A fitted model's guesses for real and hypothetical materials.

With ML-r2SCAN, we obtain for SrZr(BO3)2 (R-3c) a total IR intensity of 10901 km/mol.
With ML-r2SCAN+U and HSE06, we obtain for Sr2Mn2SnWO8 (P21/c) a total IR intensity of 13551 km/mol.
Calculations on CaAg2ZrS4 (I-42m) with ML-r2SCAN yield a total IR intensity of 2737 km/mol.
Calculations on Bi2MgSiO6 (P21/c) with ML-r2SCAN yield a total IR intensity of 10608 km/mol.